# Approximate values from a learned model for possibly hypothetical materials

| crystal | space group | method | room-temperature resistivity [μΩ-cm] |
|---|---|---|---|
| Ag6In5Ga | Pbcm, orthorhombic | ML-r2SCAN | 11.4 |
| BaIr4Ge4 | I4/m, tetragonal | ML-r2SCAN | 60 |
| CaPdSn | P-62m, hexagonal | ML-PBEsol + spin-orbit coupling | 32.7 |
| Ti7N8 | I-42m, tetragonal | ML-PBEsol | 44.5 |
| Tc3Pt | P63/mmc, hexagonal | ML-r2SCAN | 16.9 |
| Sr3Ir4Si4 | I-43m, cubic | ML-r2SCAN | 109 |
| CsUPa2Ti2 | Cm | ML-PBEsol + spin-orbit coupling | 123 |
| LaMg2Co7Cu2 | P-6m2, hexagonal | ML-PBEsol | 22.0 |